ML-DFT (r2SCAN) gives the MgTiPa (10-11) surface (R-3m) a surface energy of 1.34 J/m².

ML-DFT (r2SCAN) gives the RuCoAu3 (110) surface (I4mm) a surface energy of 1.11 J/m².

ML-DFT (r2SCAN) gives the Ta5Te (001) surface (C2/m) a surface energy of 0.23 J/m².

ML-DFT (r2SCAN) gives the ScZr2Ga3 (113) surface (Cmcm) a surface energy of 1.61 J/m².

ML-DFT (r2SCAN) gives the Sc3Mg4Al (110) surface (Im-3m) a surface energy of 1.09 J/m².

ML-DFT (r2SCAN) gives the Ce2BiN (100) surface (P4/nmm) a surface energy of 0.84 J/m².

ML-r2SCAN+rVV10 predicts that the Be3ReO3N2H (210) surface (Pm) has a surface energy of 1.99 J/m².

ML-DFT (r2SCAN) gives the LiTiO2 (010) surface (Pmc21) a surface energy of 0.97 J/m².